Estimates for ideal, clean interfaces

Crystal; Theory; Work of separation [J/m²]
antiferroelectric PbZrO₃(100) deposited on sulvanite-type Cu₃TaTe₄(110); estimated r2SCAN+rVV10; 0.53
P6/mmm LaGa2(0001) on P63/mmc Hf2S(0001); estimated r2SCAN+rVV10; 3.19